- Ti2InSiO6 (C2/m): ML-r2SCAN+U shifted to the HSE06 gap long-wavelength birefringence 0.4
- CsCd3Cl7 (C2/m): ML-r2SCAN+rVV10 shifted to the HSE06 gap long-wavelength birefringence 0.020
- Cs3SnF5 (Ibam): ML-r2SCAN shifted to the HSE06 gap long-wavelength birefringence 0.03
- FrNaFe2Br8 (No. 12): ML-r2SCAN+U+rVV10 shifted to the HSE06 gap long-wavelength birefringence 0.027
- P14H24Br3CoN4 (No. 2): ML-r2SCAN+rVV10 shifted to the HSE06 gap long-wavelength birefringence 0.12
- Rb2CuBr2Cl2 (No. 69): ML-r2SCAN+rVV10 shifted to the HSE06 gap long-wavelength birefringence 0.18
- Rb2PdPt2S4 (No. 69): ML-r2SCAN+rVV10 shifted to the HSE06 gap long-wavelength birefringence 0.19
- K3ScTa2GaS14 (Ama2): ML-r2SCAN+rVV10 shifted to the HSE06 gap long-wavelength birefringence 0.20
- SmPTeS (No. 61): ML-r2SCAN shifted to the HSE06 gap long-wavelength birefringence 0.3
- La5AuS8 (No. 182): ML-r2SCAN shifted to the HSE06 gap long-wavelength birefringence 0.04
- K2LiGaBi2 (No. 72): ML-r2SCAN+rVV10 shifted to the HSE06 gap long-wavelength birefringence 0.4
- TlSbP2S6 (P21): ML-r2SCAN shifted to the HSE06 gap long-wavelength birefringence 0.16